# Predictions of a model fitted to DFT for real and hypothetical materials (not simulated directly)

La4RhIn3 in P4/mmm was studied in ML-DFT (r2SCAN), where its reflectivity at 550 nm equals 57.4 %.
Within ML-DFT (r2SCAN), CaMoZn in P6₃/mmc is found to have a reflectivity at 550 nm of 58.1 %.